Learned estimates of DFT results for real and hypothetical materials.

When the (1 1 1) surface of Ta₄Ni₂N (tantalum nickel nitride) (Fd-3m, no. 227) is calculated with ML-r2SCAN meta-GGA, the surface energy per unit area is 2.86 J m⁻².
We ran ML-r2SCAN meta-GGA on the (1 1 0) surface of Al₂WCr intermetallic (F-43m, no. 216) and found that its surface energy per unit area is 1.74 J m⁻².
We ran ML-r2SCAN+rVV10 on the (12-32) surface of Na4MgCl6 (R-3c) and found that its surface energy per unit area is 0.38 J m⁻².
When the Zn₅Se₄O(11-20) surface (R3m, no. 160) is calculated with ML-r2SCAN meta-GGA, the surface energy per unit area is 0.36 J m⁻².
When the (1 1 0) surface of Mg₅TiSrO₈ (magnesium titanium strontium oxide) (Immm, no. 71) is calculated with ML-r2SCAN meta-GGA, the surface energy per unit area is 1.04 J m⁻².
We ran ML-r2SCAN+rVV10 on the Pd₂SiS(10-10) surface (P-6m2, no. 187) and found that its surface energy per unit area is 0.90 J m⁻².
When the W₃Al₂GeSi₃(1 1 0) surface (C2, no. 5) is calculated with ML-r2SCAN meta-GGA, the surface energy per unit area is 2.22 J m⁻².
When the (1 1 0) surface of Mo₄YSi₃ (molybdenum yttrium silicide) (I4/mcm, no. 140) is calculated with ML-r2SCAN meta-GGA, the surface energy per unit area is 2.16 J m⁻².
We ran ML-r2SCAN meta-GGA on the (20-21) surface of Sc₄Pd₃ intermetallic (P6/mmm, no. 191) and found that its surface energy per unit area is 1.33 J m⁻².
We ran ML-r2SCAN meta-GGA on the (103) surface of YSc2In (Immm) and found that its surface energy per unit area is 1.16 J m⁻².
When the (103) surface of CeGaZn (Imma) is calculated with ML-r2SCAN meta-GGA, the surface energy per unit area is 1.07 J m⁻².
When the (10-10) surface of LaCuSn intermetallic (P-62m, no. 189) is calculated with ML-DFT (PBEsol), the surface energy per unit area is 1.18 J m⁻².